Surrogate-model predictions

When a ZrS(001)/Hf3Te2(001) junction is calculated with ML-predicted r2SCAN+rVV10, the work of separation W_sep is 0.74 J/m^2.
We ran ML-predicted r2SCAN+rVV10 on a Ni3Se2(10-11)/TlAsS2(001) junction (remark: this method failed a lab check: work of separation) and found that its work of separation W_sep is 0.52 J/m^2.
We ran ML-predicted r2SCAN+rVV10 on a Sn(110)/Ba3In2O6(001) junction (remark: this method failed a lab check: work of separation) and found that its work of separation W_sep is 0.78 J/m^2.
When Ga(010)/Hf-terminated HfB2(0001) is calculated with ML-predicted r2SCAN+rVV10 (remark: this method has passed no lab check, and failed one on pairs that react), the work of separation W_sep is 3.68 J/m^2.